Properties predicted by machine learning for materials that may not exist (not first-principles results)

Ti2In3Cu [P-3m1, No. 164], (11-20) facet; ML-DFT (r2SCAN); WF: 4.32 eV